# Machine-learning estimates for real and hypothetical materials (not calculations)

With ML-r²SCAN and r²SCAN+rVV10, we obtain for LiErAl5Sb3Te5 (Pmn21, no. 31) a static dielectric constant ε0 of 10.7. With ML-r2SCAN, we obtain for the (100) surface of Sr2YBiO6 (P21/c) (from the bulk band edges) a valence band maximum below the vacuum level of 6.21 eV. With ML-r²SCAN+U, we obtain for FeSiNi5O9 (P21/m, no. 11) a formation enthalpy of -1.61 eV atom⁻¹. Calculations on P42/mnm CrO2(101) on R-3m B(10-11) with ML-r²SCAN+rVV10 with HSE06 band edges (remark: this method failed a lab check) yield a ΦBn of 1.97 eV.